Machine-learning estimates, not calculations

We ran ML-predicted HSE06 on the complex formed by a Ca substitutional on In and a Hf substitutional on In in InGaZnO4 in No. 10 (ordered alloy structure) and found that its binding energy of the complex for E_F = E_v + E_g/2 (energy released on pairing) is 0.49 eV.

We ran surrogate HSE06 on the complex formed by a Sr substitutional on Zr and a Zr vacancy defect in monoclinic ZrO2 and found that its binding energy of the complex for neutral pair from neutral constituents (energy released on pairing) is 1.67 eV.

When the complex formed by a Cu substitutional on Hf and a Sn substitutional on Hf in monoclinic HfO2 in No. 14 is calculated with ML-predicted HSE06, the binding energy of the complex for (Cu_Hf-Sn_Hf)^-2 from Cu_Hf^-2 + Sn_Hf^0 (energy released on pairing) is 0.21 eV.

We ran estimated HSE06 on the complex formed by a Cd substitutional on Al and a Ti substitutional on Al in corundum (Al2O3) and found that its binding energy of the complex for neutral pair from neutral constituents (energy released on pairing) is 3.72 eV.

When the complex formed by a Cu substitutional on Ti and a Zn substitutional on Ti in rutile TiO2 in No. 136 is calculated with ML-HSE06, the binding energy of the complex for neutral pair from neutral constituents (energy released on pairing) is 0.6 eV.

We ran ML-predicted HSE06 on the complex formed by a Ba substitutional on Hf and a Zn substitutional on Hf in ordered Hf0.5Zr0.5O2 in No. 7 (ordered alloy structure) and found that its binding energy of the complex for (Ba_Hf-Zn_Hf)^-2 from Ba_Hf^0 + Zn_Hf^-2 (energy released on pairing) is 1.43 eV.

We ran ML-HSE06 on W on Ge's site next to interstitial Cr in alpha-quartz GeO2 in P3121 and found that its binding energy of the complex for (W_Ge-Cr_i)^0 from W_Ge^0 + Cr_i^0 (energy released on pairing) is 1.06 eV.

When Y on Ga's site next to a vacancy of N in wurtzite GaN in P63mc is calculated with ML-estimated HSE06, the binding energy of the complex for (Y_Ga-Vac_N)^+3 from Y_Ga^0 + Vac_N^+3 (energy released on pairing) is 0.42 eV.

We ran ML-predicted HSE06 on Cl on C's site next to Sn on C's site in 3C-SiC in F-43m and found that its binding energy of the complex for neutral pair from neutral constituents (energy released on pairing) is 0.15 eV.

When the complex formed by an As substitutional on N and a Te substitutional on N in AlN is calculated with surrogate HSE06, the binding energy of the complex for (As_N-Te_N)^+1 from As_N^0 + Te_N^+1 (energy released on pairing) is 0.12 eV.

When Sr on Ga's site next to interstitial H in β-Ga2O3 in C2/m is calculated with estimated HSE06, the binding energy of the complex for neutral pair from neutral constituents (energy released on pairing) is 4.04 eV.

We ran ML-estimated HSE06 on the complex formed by a lattice vacancy and vanadium in an interstitial position in Si and found that its binding energy of the complex for p-type limit, E_F = E_v (energy released on pairing) is 1.75 eV.